Machine-learning estimates for materials that may not exist.

With ML-DFT-r2SCAN, we obtain for Rh2Sn7GaIn7Ca14 (space group I-4) a shear modulus of 24.3 GPa.
With ML-r²SCAN+rVV10 with HSE06 band edges, we obtain for F-43m GaSb(111)A/Imma Zn2SnO4(101) [spinel (111)] a hole barrier from GaSb into Zn2SnO4 of 3.05 eV.
Calculations on a dilute Sb dopant in Zr (space group P6/mmm) with ML-DFT-r2SCAN yield an impurity solution energy relative to its pure element of -1.50 eV.
With ML-r²SCAN+rVV10, we obtain for a-IZO (In:Zn = 57:43) (remark: a learned potential made the glass) a per-atom formation energy of -1.68 eV/atom.